A Ta antisite on the Pd site in Mg4Ta2TePd3S11 (Pbam) was studied in ML-DFT-HSE06 (remark: further charges may be stable), where its transition level above valence band (+1/0) equals 1.23 eV.

Si-site P in Cu2SiSeS2 (Imm2) was studied in ML-r2SCAN with HSE06 band edges (remark: further charges may be stable), where its transition level above valence band (+1/0) equals 0.48 eV.

Within ML-r2SCAN+rVV10 with HSE06 band edges, a Ge antisite on the Se site in PtGeSe3 (C2/m) (remark: further charges may be stable) is found to have a transition level above valence band (+1/0) of 0.42 eV.

Within ML-DFT-HSE06, Cd-site In in Cd4ZnS5 (R3m) (remark: further charges may be stable) is found to have a transition level above valence band (+1/0) of 2.17 eV.